These notes report only estimates from a machine-learned model of what the named methods would give, not calculations or measurements. Some random noise has been added.

Result for Ge occupying one Si site at the interface that Si(111) forms with Sb (arsenic type) (remark: an idealized interface), ML-predicted r2SCAN level, energy of segregation (dopant at the optimal interface site minus dopant in the semiconductor): about 0.3 eV.
Method: ML-predicted r2SCAN; property: segregation energy per dopant atom; structure: C occupying one Si site placed at the Ta2Si-on-Si(001) interface (remark: an idealized interface); value: -0.7 eV.
The entry for the H interstitial at the interface of SiGe(001) with an overlayer of Cr3Ge (remark: an idealized interface) records the ML-predicted r2SCAN segregation energy (best interface site versus semiconductor bulk, negative values favour pile-up) as about -1.3 eV.
Result for interstitial Zr at the boundary between Ge(110) and a film of Ti5Si3 (Mn5Si3 type) (remark: an idealized interface), ML-predicted r2SCAN level, bulk-to-interface transfer energy (dopant energy at the best interface site minus that in the semiconductor): about -4.1 eV.
For a system consisting of Ti on Si(001) with an extra Ti atom between lattice sites at the interface (remark: an idealized interface), the ML-predicted r2SCAN segregation energy per atom (most stable interface position minus a position inside the semiconductor) is -1.9 eV.
Question: For a single W interstitial at an interface site in the PtGe2/Si(110) stack (remark: an idealized interface), what is the solute segregation energy (energy with the dopant at its preferred interface site less that with it in the semiconductor) in ML-predicted r2SCAN? Answer: -2.8 eV.
ML-predicted r2SCAN predicts the interfacial segregation energy for the TaB2/SiGe(110) heterointerface hosting the Se-on-Si substitution (remark: an idealized interface) to be -2.4 eV.
For a single P atom replacing Ge at the interface of TaSi2 on Ge(110) (remark: an idealized interface), we find the ML-predicted r2SCAN best-site segregation energy (interface minus semiconductor interior) to be about -1.8 eV.
